Learned estimates of DFT results for real and hypothetical materials (not simulated directly)

ML-DFT (r2SCAN) gives TlInMo$_{2}$Br$_{2}$O$_{8}$ (space group No. 12) a predicted energy band gap of 2.60 eV.

ML-r2SCAN+rVV10 with HSE06 band edges gives monolayer BiOBr on Hf(0001) (remark: this method failed a lab check) a Schottky barrier Φ$_{n}$ of -0.69 eV.

ML-DFT (r2SCAN) predicts that NaCa$_{3}$TaN$_{3}$ (space group No. 160) has a plasma frequency of 2.70 eV.

ML-r2SCAN with HSE06 band edges predicts that LaSe on 4H-SiC(0001) (remark: this method failed a lab check) has a Schottky barrier Φ$_{n}$ of 0.93 eV.

ML-DFT (r2SCAN) gives melilite-type Ba$_{2}$CuGe$_{2}$O$_{7}$ a bulk modulus B of 81 GPa.

ML-DFT (r2SCAN) gives the (010) surface of CsC5 (space group Cmmm) an E$_{vac}$ − E$_{F}$ of 1.89 eV.

ML-r2SCAN+rVV10 predicts that bilayer VNi2Te2 (remark: this method failed a lab check) has an interlayer separation energy of 0.381 J m-2.

ML-DFT (r2SCAN) predicts that the (11$\bar{3}$) face of kononovite (NaMg(SO$_{4}$)F) has a γ$_{surf}$ of 0.59 J m-2.